Surrogate-model predictions

ML-r²SCAN run on 3C-silicon carbide, diffusion of the S_C-V_C complex, q = 0 finished: migration barrier = 4.14 eV
estimated HSE06 run on wurtzite aluminum nitride, W_Al–Ta_Al complex (remark: shallow levels aren't counted) finished: transition level above valence band (+3/+2) = 2.67 eV